Values estimated by a neural network (not first-principles results):

Task: estimate the ML-r2SCAN+U shifted to the HSE06 gap result for Cr4O3F5 (Pc).
Answer: long-wavelength birefringence 0.264

Q: What does ML-r2SCAN shifted to the HSE06 gap+SOC give for BaCa2Sb2 (P-3m1)?
A: The long-wavelength birefringence is 0.037.